zirconium protactinium niobium telluride ZrPaNb2Te8 (Pc) by ML-r²SCAN+rVV10 -> wavelength at the reflectance minimum 556 nm
LiV3IrPt9 intermetallic (Pm) by ML-DFT (r2SCAN) -> wavelength at the reflectance minimum 608 nm
lanthanum yttrium gallium carbide La3Y3Ga2C6 (Pmma) by ML-DFT (r2SCAN) -> wavelength at the reflectance minimum 494 nm
YV2Fe4 intermetallic (I4/mmm) by ML-DFT (r2SCAN) -> wavelength at the reflectance minimum 494 nm
TaOHfC (R3m) by ML-DFT (r2SCAN) -> wavelength at the reflectance minimum 467 nm
Y3Pt2In3 intermetallic (P-62m) by ML-DFT (r2SCAN) -> wavelength at the reflectance minimum 427 nm
VZrU4 (F-43m) by ML-DFT (r2SCAN) -> wavelength at the reflectance minimum 524 nm
calcium nickel tin selenide Ca2Ni9Sn3Se11 (Pm-3n) by ML-DFT (r2SCAN) -> wavelength at the reflectance minimum 462 nm
cobalt(II) sulfide (CoS) (I4_1md) by ML-DFT (r2SCAN) -> wavelength at the reflectance minimum 580 nm
Ti6NSe2 (C2/m) by ML-DFT (r2SCAN) -> wavelength at the reflectance minimum 469 nm
tantalum rhenium carbide Ta4ReC4 (I4/m) by ML-DFT (r2SCAN) -> wavelength at the reflectance minimum 559 nm
La2PtHf2 (P63/mmc) by ML-DFT (r2SCAN) -> wavelength at the reflectance minimum 568 nm
Zr3Mn2SnSbRh5 (I-4) by ML-DFT (r2SCAN) -> wavelength at the reflectance minimum 567 nm
Hf2Al8Sb3Au4 (P2/c) by ML-DFT (r2SCAN) -> wavelength at the reflectance minimum 536 nm
Ba2GdLa9 (P4/mmm) by ML-DFT (r2SCAN) -> wavelength at the reflectance minimum 571 nm
scandium gold germanide ScAu2Ge2 (P4/mbm) by ML-DFT (r2SCAN) -> wavelength at the reflectance minimum 562 nm
tin arsenide Sn3As4 (R-3m) by ML-DFT (r2SCAN) -> wavelength at the reflectance minimum 535 nm
V2CAsSe (P3m1) by ML-r²SCAN+rVV10 -> wavelength at the reflectance minimum 526 nm
AuNiN2 (R-3m) by ML-DFT (r2SCAN) -> wavelength at the reflectance minimum 520 nm
Y3Ir2PdAl3 intermetallic (P-62m) by ML-DFT (r2SCAN) -> wavelength at the reflectance minimum 546 nm
silver telluride AgTe (Cmcm) by ML-r²SCAN+rVV10 -> wavelength at the reflectance minimum 552 nm
Ba6RhAu2 intermetallic (P2_1/c) by ML-DFT (r2SCAN) -> wavelength at the reflectance minimum 436 nm
Pd2CuW5 intermetallic (I4/mmm) by ML-DFT (r2SCAN) -> wavelength at the reflectance minimum 433 nm
Sc2BaCu2 intermetallic (Immm) by ML-DFT (r2SCAN) -> wavelength at the reflectance minimum 433 nm
Nb3Au2 (I4/mmm) by ML-DFT (r2SCAN) -> wavelength at the reflectance minimum 503 nm
YIrGa6 intermetallic (P4/mmm) by ML-DFT (r2SCAN) -> wavelength at the reflectance minimum 582 nm
Sr2Au7Zn intermetallic (P-4m2) by ML-DFT (r2SCAN) -> wavelength at the reflectance minimum 467 nm
Y3Ir2PdGa3 (Pmn21) by ML-DFT (r2SCAN) -> wavelength at the reflectance minimum 554 nm
AuPd6MnBr6O6 (R3) by ML-DFT (r2SCAN) -> wavelength at the reflectance minimum 548 nm
SrScGa4 intermetallic (P6/mmm) by ML-DFT (r2SCAN) -> wavelength at the reflectance minimum 453 nm
Y8ZnCu14SiP6Pd2 (P3m1) by ML-DFT (r2SCAN) -> wavelength at the reflectance minimum 543 nm
Sc8Te4Se3O (P-6m2) by ML-DFT (r2SCAN) -> wavelength at the reflectance minimum 447 nm